Q: What does ML-r2SCAN+D3 give for amorphous Sb22Si8S70 (remark: a learned potential made the glass)?
A: The estimated Eg (without band tails) is 1.81 eV.

Task: estimate the ML-DFT-r2SCAN result for a-La₀.₅Si₀.₄₂Ti₀.₀₈O₁.₇₅ (remark: a learned potential made the glass).
Answer: estimated bandgap with tail states 3.86 eV

Task: estimate the ML-DFT-HSE06 result for a-Ge₀.₁₆Se₀.₆₈S₀.₁₆ (remark: a learned potential made the glass).
Answer: estimated Eg (without band tails) 2.49 eV

Q: What does ML-DFT-HSE06 give for amorphous Si48La27V25 oxynitride with 20% N (remark: a learned potential made the glass)?
A: The estimated bandgap with tail states is 3.64 eV.

Q: What does ML-DFT-r2SCAN give for amorphous Si50Y43Ti7 oxynitride with 33% N (remark: a learned potential made the glass)?
A: The estimated bandgap with tail states is 2.59 eV.

Q: What does ML-DFT-HSE06 give for amorphous silicon strontium oxynitride (Sr/(Si+Sr) = 0.45, N/(N+O) = 0.28) (remark: a learned potential made the glass)?
A: The estimated bandgap with tail states is 3.98 eV.

Task: estimate the ML-DFT-r2SCAN result for amorphous Sc72Si28 oxide (remark: a learned potential made the glass).
Answer: estimated bandgap with tail states 4.22 eV

Q: What does ML-DFT-HSE06 give for a-Ge₀.₂₂Sb₀.₁₃S₀.₆₅ (remark: a learned potential made the glass)?
A: The estimated Eg (without band tails) is 2.89 eV.